{"compound": "Ga4AlSb5 (gallium aluminum antimonide)", "space_group": "R3m", "system": "Fe on the Al site", "method": "ML-HSE06", "remark": "further charges may be stable", "transition level ε(0/-) measured from the VBM [eV]": 0.13}
{"compound": "Cu2CdSiSeS3", "space_group": "Cm", "system": "In on the Cd site", "method": "ML-DD-RSH-CAM", "remark": "further charges may be stable", "transition level ε(0/-) measured from the VBM [eV]": 2.26}
{"compound": "LiIn3P2Se2", "space_group": "P-4m2", "system": "vacant Li site", "method": "ML-HSE06", "remark": "further charges may be stable", "transition level ε(0/-) measured from the VBM [eV]": 0.23}
{"compound": "MgZnSe2 (magnesium zinc selenide)", "space_group": "I-42d", "system": "Li on the Zn site", "method": "ML-r2SCAN+rVV10 with HSE06 band edges", "remark": "further charges may be stable", "transition level ε(0/-) measured from the VBM [eV]": 0.58}
{"compound": "YZnPO", "space_group": "R-3m", "system": "Ga on the Y site", "method": "ML-HSE06", "remark": "further charges may be stable", "transition level ε(0/-) measured from the VBM [eV]": 1.27}
{"compound": "Cu2CdBePS3", "space_group": "Cm", "system": "vacant P site", "method": "ML-r2SCAN with HSE06 band edges", "remark": "further charges may be stable", "transition level ε(0/-) measured from the VBM [eV]": 0.81}
{"compound": "K4SrBSb3", "space_group": "Pm", "system": "B-on-Sb antisite defect", "method": "ML-HSE06", "remark": "further charges may be stable", "transition level ε(0/-) measured from the VBM [eV]": 1.16}
{"compound": "BaHf2O5 (barium hafnium oxide)", "space_group": "C2/m", "system": "Nb on the Hf site", "method": "ML-r2SCAN with HSE06 band edges", "remark": "further charges may be stable", "transition level ε(0/-) measured from the VBM [eV]": 4.48}
{"compound": "K2PaTaO6 (potassium protactinium tantalum oxide)", "space_group": "P4mm", "system": "N on the O site", "method": "ML-HSE06", "remark": "further charges may be stable", "transition level ε(0/-) measured from the VBM [eV]": 1.64}
{"compound": "LiTlAgInS4", "space_group": "P-1", "system": "Ni on the Ag site", "method": "ML-r2SCAN+rVV10 with HSE06 band edges", "remark": "further charges may be stable", "transition level ε(0/-) measured from the VBM [eV]": 1.84}
{"compound": "TiPbO4 (titanium lead oxide)", "space_group": "Cm", "system": "Ru on the O site", "method": "ML-r2SCAN with HSE06 band edges", "remark": "further charges may be stable", "transition level ε(0/-) measured from the VBM [eV]": 2.06}
{"compound": "MgP2 (magnesium phosphide)", "space_group": "P4_32_12", "system": "S on the P site", "method": "ML-r2SCAN with HSE06 band edges", "remark": "further charges may be stable", "transition level ε(0/-) measured from the VBM [eV]": 1.58}
{"compound": "CdZnSe2 (cadmium zinc selenide)", "space_group": "P-4m2", "system": "Pd on the Cd site", "method": "ML-r2SCAN+rVV10 with HSE06 band edges", "remark": "further charges may be stable", "transition level ε(0/-) measured from the VBM [eV]": 1.34}
{"compound": "TlLuS2", "space_group": "R-3m", "system": "Sc on Lu's site", "method": "ML-HSE06", "remark": "further charges may be stable", "transition level ε(0/-) measured from the VBM [eV]": 1.87}
{"compound": "Cu2CdSnS4", "space_group": "I-42m", "system": "N on S's site", "method": "ML-DD-RSH-CAM", "remark": "further charges may be stable", "transition level ε(0/-) measured from the VBM [eV]": 1.23}
{"compound": "BeSiAs2", "space_group": "I-42d", "system": "Sn on As's site", "method": "ML-HSE06", "remark": "further charges may be stable", "transition level ε(0/-) measured from the VBM [eV]": 0.74}
{"compound": "TeSe3O", "space_group": "P1", "system": "Al on O's site", "method": "ML-r2SCAN+rVV10 with HSE06 band edges", "remark": "further charges may be stable", "transition level ε(0/-) measured from the VBM [eV]": 0.71}
{"compound": "Cu2Ga2TeS3", "space_group": "C2", "system": "vacant Ga site", "method": "ML-r2SCAN with HSE06 band edges", "remark": "further charges may be stable", "transition level ε(0/-) measured from the VBM [eV]": 0.19}
{"compound": "HgGa2Se4", "space_group": "I-4", "system": "interstitial Se", "method": "ML-r2SCAN+rVV10 with HSE06 band edges", "remark": "further charges may be stable", "transition level ε(0/-) measured from the VBM [eV]": 1.81}
{"compound": "AgCuHgGeS4", "space_group": "I-4", "system": "Ga on the Ge site", "method": "ML-DD-RSH-CAM", "remark": "further charges may be stable", "transition level ε(0/-) measured from the VBM [eV]": 0.35}
{"compound": "KTlSc2S4 (potassium thallium scandium sulfide)", "space_group": "P-6m2", "system": "Pb on the Tl site", "method": "ML-HSE06", "remark": "further charges may be stable", "transition level ε(0/-) measured from the VBM [eV]": 1.91}
{"compound": "LaGaAlN3 (lanthanum gallium aluminum nitride)", "space_group": "Cc", "system": "vacant N site", "method": "ML-HSE06", "remark": "further charges may be stable", "transition level ε(0/-) measured from the VBM [eV]": 3.17}
{"compound": "Ga2TeSe2", "space_group": "Cc", "system": "Cu on the Ga site", "method": "ML-r2SCAN+rVV10 with HSE06 band edges", "remark": "further charges may be stable", "transition level ε(0/-) measured from the VBM [eV]": 0.50}
{"compound": "BaCu2SnO4 (barium copper tin oxide)", "space_group": "C222_1", "system": "Al on the Sn site", "method": "ML-HSE06", "remark": "further charges may be stable", "transition level ε(0/-) measured from the VBM [eV]": 0.33}